non-crystalline Zn0.5Al0.44Zr0.06O1.28 by ML-r2SCAN+rVV10 (remark: a learned potential made the glass) => density 4.3 g/cm³
non-crystalline Ga0.51Ta0.44Ge0.05O1.965 by ML-r2SCAN+rVV10 (remark: a learned potential made the glass) => density 6.3 g/cm³
non-crystalline Hf0.63Sc0.37O1.815 by ML-r2SCAN+rVV10 (remark: a learned potential made the glass) => density 7.7 g/cm³
non-crystalline Ti0.74Nb0.13Ba0.13O1.935 by ML-r2SCAN+rVV10 (remark: a learned potential made the glass) => density 4.3 g/cm³
amorphous Zn56Sb13Se31 by ML-r2SCAN+rVV10 (remark: a learned potential made the glass) => density 5.5 g/cm³
non-crystalline Hf0.61Al0.28Mg0.06P0.05O1.825 by ML-r2SCAN+rVV10 (remark: a learned potential made the glass) => density 7.4 g/cm³
amorphous Si89B11 oxynitride with 8% N by ML-r2SCAN+rVV10 (remark: a learned potential made the glass) => density 2.2 g/cm³
non-crystalline AlHfSiOxNy (Al:Hf:Si = 58:23:19, O:N = 85:15) by ML-r2SCAN+rVV10 (remark: a learned potential made the glass) => density 4.8 g/cm³
non-crystalline S22Sb74Te4 by ML-r2SCAN+rVV10 (remark: a learned potential made the glass) => density 5.5 g/cm³
amorphous Zr47W31Ti22 by ML-r2SCAN (remark: a learned potential made the glass) => density 9.3 g/cm³
non-crystalline Zr0.4La0.3Ta0.19Si0.11O1.945 by ML-r2SCAN+rVV10 (remark: a learned potential made the glass) => density 6.0 g/cm³
non-crystalline Si0.51Lu0.44P0.05O1.805 by ML-r2SCAN+rVV10 (remark: a learned potential made the glass) => density 5.3 g/cm³
non-crystalline HfKOxNy (Hf:K = 86:14, O:N = 68:32) by ML-r2SCAN+rVV10 (remark: a learned potential made the glass) => density 9.0 g/cm³
amorphous Al40Hf37La23 oxide by ML-r2SCAN+rVV10 (remark: a learned potential made the glass) => density 6.5 g/cm³
amorphous As71Se9Te20 by ML-r2SCAN+rVV10 (remark: a learned potential made the glass) => density 5.0 g/cm³
non-crystalline Al0.7Ta0.24Hf0.06O1.77 by ML-r2SCAN+rVV10 (remark: a learned potential made the glass) => density 5.3 g/cm³
non-crystalline P0.39La0.37Al0.24O1.89 by ML-r2SCAN+rVV10 (remark: a learned potential made the glass) => density 4.3 g/cm³
non-crystalline Hf0.75Ti0.16La0.09O1.955 by ML-r2SCAN+rVV10 (remark: a learned potential made the glass) => density 8.4 g/cm³
glassy 65.9HfO2-13.6La2O3-20.5SiO2 (mol%) by ML-r2SCAN+rVV10 (remark: a learned potential made the glass) => density 7.4 g/cm³
non-crystalline HfTiOxNy (Hf:Ti = 62:38, O:N = 18:82) by ML-r2SCAN+rVV10 (remark: a learned potential made the glass) => density 8.2 g/cm³
non-crystalline Ti0.41Zr0.38Y0.21O1.895 by ML-r2SCAN+rVV10 (remark: a learned potential made the glass) => density 4.9 g/cm³
amorphous Mo67Ca33 oxide by ML-r2SCAN+rVV10 (remark: a learned potential made the glass) => density 4.5 g/cm³
non-crystalline Ta0.55Nb0.39Bi0.06O2.44 by ML-r2SCAN+rVV10 (remark: a learned potential made the glass) => density 6.2 g/cm³
non-crystalline Ge0.81Al0.19O1.905 by ML-r2SCAN+rVV10 (remark: a learned potential made the glass) => density 3.6 g/cm³
amorphous Y32Sc31La19Hf18 oxide by ML-r2SCAN+rVV10 (remark: a learned potential made the glass) => density 5.9 g/cm³
amorphous Zn56W27Si17 oxide by ML-r2SCAN+rVV10 (remark: a learned potential made the glass) => density 5.3 g/cm³
non-crystalline Si0.46Mg0.46Na0.08O1.42 by ML-r2SCAN+rVV10 (remark: a learned potential made the glass) => density 2.7 g/cm³
amorphous Mo65Ti29Cr6 by ML-r2SCAN (remark: a learned potential made the glass) => density 8.2 g/cm³
non-crystalline Hf0.44Ti0.25Lu0.21Al0.1O1.845 by ML-r2SCAN+rVV10 (remark: a learned potential made the glass) => density 7.6 g/cm³
non-crystalline SiAlOxNy (Si:Al = 85:15, O:N = 20:80) by ML-r2SCAN+rVV10 (remark: a learned potential made the glass) => density 3.0 g/cm³
amorphous Mo68Al22P10 oxide by ML-r2SCAN+rVV10 (remark: a learned potential made the glass) => density 4.1 g/cm³
non-crystalline As27S71Se2 by ML-r2SCAN+rVV10 (remark: a learned potential made the glass) => density 2.8 g/cm³